compound  symmetry  case  method  remark  (0/-1) level relative to the valence band maximum [eV]
BiScTe3  No. 160  Pb(Bi)  ML-r2SCAN+rVV10 with HSE06 band edges  further charges may be stable  0.00
Ag2MgSiTe4  I-42m  Ag vacancy  ML-r2SCAN+rVV10 with HSE06 band edges  further charges may be stable  0.06
aluminium orthophosphate  No. 115  C(P)  ML-r2SCAN with HSE06 band edges  further charges may be stable  3.13
Ca2HgSb4As6Se21  No. 54  V(Se)  ML-DD-RSH-CAM  further charges may be stable  1.22
ordered TlAlTe0.5Se1.5  No. 5  N(Te)  ML-r2SCAN+rVV10 with HSE06 band edges  further charges may be stable  0.10
CaGaF5  No. 20  F(i)  ML-HSE06  further charges may be stable  2.62
Rb3GaAl2Te6  C2  Rb vacancy  ML-HSE06  further charges may be stable  0.31
K2Ca(H2P2O7)2·2H2O  P-1  K vacancy  ML-r2SCAN with HSE06 band edges  further charges may be stable  2.13
Li3YN2  No. 14  C(N)  ML-r2SCAN with HSE06 band edges  further charges may be stable  1.50
ordered Mg0.5Zn0.5S  No. 115  Fe(Zn)  ML-r2SCAN+rVV10 with HSE06 band edges  further charges may be stable  3.55
CaYGaGeO6  Pc  Ga vacancy  ML-r2SCAN with HSE06 band edges  further charges may be stable  1.48
Ca5VBN6  I-4  Mg on B's site  ML-r2SCAN with HSE06 band edges  further charges may be stable  0.37